# A fitted model's guesses for known or invented materials (not calculations)

formula & symmetry & theory & result \\
\hline
Ag1 In1 Mg2 Se4(102) slab & I-42m & an ML model of the study of adsorption in HSE06+D4 (starting from r2SCAN's structures) & E$_{ads}$ of OH (HSE06+D4) 0.45 eV \\
Ca1 Ge4 Hf3 O15 & P2$_1$/c & ML-r2SCAN meta-GGA & CBM effective mass 0.49 m₀ \\